| compound | method | remark | ΦBp [eV] |
|---|---|---|---|
| Fm-3m Au(100)/Pnma YScO3(100) contact | ML-r2SCAN+rVV10 with HSE06 band edges | this method failed a lab check | 2.9 |